## single-layer PtSe2 on an Al(110) electrode
ML-r2SCAN+rVV10 with HSE06 band edges results
remark: this method failed a lab check
n-type Schottky barrier: 0.86 eV

## single-layer MoS2 on a Pt(111) electrode
ML-r2SCAN+rVV10 with HSE06 band edges results
remark: this method failed a lab check
n-type Schottky barrier: 0.88 eV

## single-layer HfSe2 on a HfN(100) electrode
ML-r2SCAN+rVV10 with HSE06 band edges results
remark: this method failed a lab check
n-type Schottky barrier: 0.13 eV

## single-layer GaTe on a TaN(100) electrode
ML-r2SCAN+rVV10 with HSE06 band edges results
remark: this method failed a lab check
n-type Schottky barrier: 0.47 eV

## single-layer WSe2 on a ZrC(100) electrode
ML-r2SCAN+rVV10 with HSE06 band edges results
remark: this method failed a lab check
n-type Schottky barrier: 0.49 eV

## single-layer h-BN on a HfTe2 electrode
ML-r2SCAN+rVV10 with HSE06 band edges results
remark: this method failed a lab check
n-type Schottky barrier: 3.75 eV

## single-layer PdS2 on a Td-MoTe2 electrode
ML-r2SCAN+rVV10 with HSE06 band edges results
remark: this method failed a lab check
n-type Schottky barrier: 0.85 eV

## monolayer HfS2 on Rh(100)
ML-r2SCAN+rVV10 with HSE06 band edges results
remark: this method failed a lab check
n-type Schottky barrier: 0.60 eV

## single-layer GeS on a Fe(110) electrode
ML-r2SCAN+rVV10 with HSE06 band edges results
remark: this method failed a lab check
n-type Schottky barrier: 1.09 eV

## single-layer ZrSe3 on an Ag(111) electrode
ML-r2SCAN+rVV10 with HSE06 band edges results
remark: this method failed a lab check
n-type Schottky barrier: 0.32 eV

## single-layer Bi2Te3 on a Cd(0001) electrode
ML-r2SCAN+rVV10 with HSE06 band edges results
remark: this method failed a lab check
n-type Schottky barrier: -0.80 eV

## single-layer h-BN on a PtTe electrode
ML-r2SCAN+rVV10 with HSE06 band edges results
remark: this method failed a lab check
n-type Schottky barrier: 3.58 eV

## single-layer BiOBr on an AuIn2(111) electrode
ML-r2SCAN+rVV10 with HSE06 band edges results
remark: this method failed a lab check
n-type Schottky barrier: -0.41 eV

## single-layer WSi2N4 on a NiAl(110) electrode
ML-r2SCAN+rVV10 with HSE06 band edges results
remark: this method failed a lab check
n-type Schottky barrier: 1.64 eV

## single-layer HfS2 on a NbC(100) electrode
ML-r2SCAN+rVV10 with HSE06 band edges results
remark: this method failed a lab check
n-type Schottky barrier: 0.25 eV

## monolayer SnS2 on CoSi2(111)
ML-r2SCAN+rVV10 with HSE06 band edges results
remark: this method failed a lab check
n-type Schottky barrier: 0.15 eV

## single-layer GaSe on a graphite electrode
ML-r2SCAN+rVV10 with HSE06 band edges results
remark: this method failed a lab check
n-type Schottky barrier: 1.20 eV

## single-layer α-In2Se3 (tetrahedral In down) on a Ga(010) electrode
ML-r2SCAN+rVV10 with HSE06 band edges results
remark: this method failed a lab check
n-type Schottky barrier: 0.32 eV

## single-layer SnS2 on an As(01-12) electrode
ML-r2SCAN+rVV10 with HSE06 band edges results
remark: this method failed a lab check
n-type Schottky barrier: 0.22 eV

## single-layer WSe2 on a Ca2N electrode
ML-r2SCAN+rVV10 with HSE06 band edges results
remark: this method failed a lab check
n-type Schottky barrier: 0.58 eV

## single-layer MoSi2N4 on a Td-WTe2 electrode
ML-r2SCAN+rVV10 with HSE06 band edges results
remark: this method failed a lab check
n-type Schottky barrier: 0.95 eV

## monolayer ZrNCl on NiSi2(110)
ML-r2SCAN+rVV10 with HSE06 band edges results
remark: this method failed a lab check
n-type Schottky barrier: 0.27 eV

## single-layer MoS2 on a PtTe2 electrode
ML-r2SCAN+rVV10 with HSE06 band edges results
remark: this method failed a lab check
n-type Schottky barrier: 0.35 eV

## single-layer BiOCl on a TiN(100) electrode
ML-r2SCAN+rVV10 with HSE06 band edges results
remark: this method failed a lab check
n-type Schottky barrier: -0.63 eV

## single-layer MoS2 on a Pt(110) electrode
ML-r2SCAN+rVV10 with HSE06 band edges results
remark: this method failed a lab check
n-type Schottky barrier: 0.89 eV

## monolayer ZrSe2 on Rh(110)
ML-r2SCAN+rVV10 with HSE06 band edges results
remark: this method failed a lab check
n-type Schottky barrier: 0.43 eV

## monolayer BiOBr on graphite
ML-r2SCAN+rVV10 with HSE06 band edges results
remark: this method failed a lab check
n-type Schottky barrier: -0.17 eV

## monolayer GeSe on In(001)
ML-r2SCAN+rVV10 with HSE06 band edges results
remark: this method failed a lab check
n-type Schottky barrier: 0.75 eV

## single-layer PdS2 on a Ti(0001) electrode
ML-r2SCAN+rVV10 with HSE06 band edges results
remark: this method failed a lab check
n-type Schottky barrier: 1.38 eV

## monolayer PtS2 on Au(110)
ML-r2SCAN+rVV10 with HSE06 band edges results
remark: this method failed a lab check
n-type Schottky barrier: 0.84 eV

## single-layer PtS2 on a Pd(111) electrode
ML-r2SCAN+rVV10 with HSE06 band edges results
remark: this method failed a lab check
n-type Schottky barrier: 1.26 eV